Surrogate-model predictions

Formula; Functional; Remark; Result
B2 TiRe(100)/cubic MnO(100) interface; ML-predicted r2SCAN+rVV10; this method failed a lab check: work of separation; interface separation energy 3.5 J/m2
I4/mmm Ba2ZnN2(001) on I-42d ZnSnP2(110); ML-predicted r2SCAN+rVV10; -; interface separation energy 0.9 J/m2
hexagonal HfB2(0001)/chalcopyrite-type CuPN2(110) interface; ML-predicted r2SCAN+rVV10; this method failed a lab check: work of separation; interface separation energy 4.5 J/m2
fcc Pd(111)/cubic TiNiSn(110) interface; ML-predicted r2SCAN+rVV10; this method failed a lab check: work of separation; interface separation energy 4.2 J/m2
cubic Mo3Ga(100)/orthorhombic NiSi(001) interface; ML-predicted r2SCAN+rVV10; -; interface separation energy 4.4 J/m2
palmierite-type Sr3V2O8(01-12)/orthorhombic TaVO5(100) interface; ML-predicted r2SCAN+rVV10; -; interface separation energy 0.2 J/m2
Ir(111) on V2O5(001); ML-predicted r2SCAN+rVV10; this method failed a lab check: a work of adhesion's change between two substrates; work of interfacial separation per unit area 1 J/m2
Fm-3m Ir(110) on Fd-3m NdPt2(110); ML-predicted r2SCAN+rVV10; -; interface separation energy 4.7 J/m2